- Sn4In2Ir4Ca [I-42m]: ML-HSE06 hybrid DFT predicted energy band gap 0.32 eV
- Sr2Mg3S5 [Pmn21]: ML-GW (G₀W₀@r2SCAN) predicted energy band gap 4.29 eV